Read every value below as a machine-learned estimate of what the stated method would give, not as a calculation or measurement. Some random noise has been added.

Method: ML-predicted r2SCAN; property: segregation energy (negative when the best interface site is more stable than a site inside the semiconductor); structure: an extra Pt atom between lattice sites in the interfacial region of amorphous Zr0.9Al0.1O1.95/Si(001) (remark: an idealized interface; a learned potential made the glass); value: about -0.6 eV.
Based on ML-predicted r2SCAN, the segregation energy (best interface site versus semiconductor bulk, negative values favour pile-up) for one Ni atom in an interstitial position at the interface that Ge(110) forms with YSi (CrB type) (remark: an idealized interface) is estimated at about -2.2 eV.
Checked the ML-predicted r2SCAN segregation energy (energy change on moving the dopant from inside the semiconductor to its most stable interface site) for Zn substituting for Si at the boundary between Si(111) and a film of CuGa2 (relaxed from COD 1524302) (remark: an idealized interface) and got about -0.6 eV.
We consider the Rh2Ge/SiGe(001) heterointerface hosting a substitutional Mg atom (remark: an idealized interface), for which the ML-predicted r2SCAN dopant segregation energy is -2.4 eV.
ML-predicted r2SCAN minimum segregation energy (interface minus semiconductor interior, at the most favourable site) for one Ta atom in an interstitial position at the interface that Si(111) forms with Y3Ge5 (remark: an idealized interface): 0.4 eV.
What does ML-predicted r2SCAN give for the interfacial dopant segregation energy of an interface between Cd and Si(110) containing substitutional Ge on the Si site (remark: an idealized interface)? 0.1 eV.
Method: ML-predicted r2SCAN; property: segregation energy (minimum dopant energy over interface sites minus its energy within the semiconductor); structure: interstitial Au at the interface that Si(110) forms with Nb (remark: an idealized interface); value: -3.1 eV.
Checked the ML-predicted r2SCAN segregation energy (final minus initial energy as the dopant leaves the semiconductor interior for the best interface site) for the vanadium interstitial at the interface of NiGe (MnP type) on Si(001) (remark: an idealized interface) and got -2.32 eV.
Q: What is the ML-predicted r2SCAN best-site segregation energy for interstitial Co located at the SiGe(001)/Sb (arsenic type) boundary (remark: an idealized interface)? A: -1.7 eV.
The ML-predicted r2SCAN number for the segregation energy (energy change on moving the dopant from inside the semiconductor to its most stable interface site) of the Fe/Ge(110) heterointerface hosting Se at a site normally held by Ge (remark: an idealized interface) is -2.3 eV.
Applied to the N-on-Si substitution where Ni3Ge (Cu3Au type) meets Si(110) (remark: an idealized interface), ML-predicted r2SCAN gives the segregation energy (minimum dopant energy over interface sites minus its energy within the semiconductor) as about -2.4 eV.
Evaluating the segregation energy (minimum dopant energy over interface sites minus its energy within the semiconductor) for a single Hf interstitial at the junction of amorphous Zr0.7La0.3O1.85 and Si(001) (remark: an idealized interface; a learned potential made the glass) with ML-predicted r2SCAN gives about -2.7 eV.
The short answer is that the ML-predicted r2SCAN bulk-to-interface segregation energy for the Ni_i defect at the interface of Ir (fcc) on SiGe(110) (remark: an idealized interface) is about -1.62 eV.
For a system consisting of interstitial Cu sitting between the Mo3Ge film and the SiGe(110) surface (remark: an idealized interface), the ML-predicted r2SCAN segregation energy (energy change on moving the dopant from inside the semiconductor to its most stable interface site) is about -1.3 eV.
For Zn occupying one Si site at the interface of TaC on SiGe(110) (remark: an idealized interface), the bulk-to-interface segregation energy expected from ML-predicted r2SCAN is about -0.4 eV.
With ML-predicted r2SCAN, the interface segregation energy for interstitial Pt at the junction of Sn and Si(001) (remark: an idealized interface) is -2.4 eV.
